# Neural-network predictions for known or invented materials (not first-principles results)

Task: estimate the ML-DFT (r2SCAN) result for the (100) surface of Ge2TaO6 in P21/c.
Answer: ionization energy 6.6 eV

Q: What does ML-r2SCAN+rVV10 give for a-Si-Sr-Ca-Al-O (cation ratio Si:Sr:Ca:Al = 64:19:11:6) (remark: a learned potential made the glass)?
A: The density is 2.9 g/cc.

Q: What does ML-DD-RSH-CAM give for Ho on Na's site in K2NaNpSe4 in P2/m (remark: further charges may be stable; 4f levels left out)?
A: The charge-state transition level (+/0) referenced to the VBM is 1.8 eV.

Q: What does an ML model of a learned potential give for amorphous As17Si10Se73?
A: The density is 3.8 g/cc.

Task: estimate the ML-r2SCAN with HSE06 band edges result for a tellurium-site vacancy in ordered Ba0.2Ca0.8Te in C2/m (remark: further charges may be stable).
Answer: charge-state transition level (0/-) referenced to the VBM 2.5 eV

Task: estimate the ML-DFT (r2SCAN) result for a-Si-Al-Y-O (cation ratio Si:Al:Y = 48:44:8) (remark: a learned potential made the glass).
Answer: energy of formation per atom -3.1 eV atom⁻¹

Q: What does ML-DFT (r2SCAN) give for Ta3RbO8 in P21/m?
A: The static k value is 18.

Q: What does ML-r2SCANh give for Al3BP4 in P-43m (remark: without LO-TO splitting)?
A: The maximum zone-center phonon frequency (no LO-TO splitting) is 586 cm-1.

Q: What does ML-r2SCAN+rVV10 with HSE06 band edges give for indium (101) deposited on calcium molybdate (001)?
A: The n-type barrier height is 0.5 eV.

Task: estimate the ML-DFT (r2SCAN) result for TiMgAs2O8 in Cmm2.
Answer: predicted energy band gap 1.6 eV

Q: What does ML-DFT (r2SCAN) give for Ir3Si9N36Ti in R3m?
A: The hole effective mass is 6 m₀.

Task: estimate the ML-r2SCAN+rVV10 result for GeMoH16Se13O6 in Cc.
Answer: hole effective mass 6 m₀

Q: What does ML-r2SCAN+rVV10 give for InFe3O in Pm-3m?
A: The predicted energy band gap is 0.0 eV.

Task: estimate the ML-DFT (r2SCAN) result for Mg17Ag2S18 in P-421m.
Answer: enthalpy of formation -1.5 eV atom⁻¹

Task: estimate the ML-DFT (LDA) result for Ge8Bi in P-1.
Answer: enthalpy of formation 0.1 eV atom⁻¹

Q: What does ML-DFT (r2SCAN) give for TiCu2Al on ZnTe(110)?
A: The interface energy E_int is 1.0 J/m^2.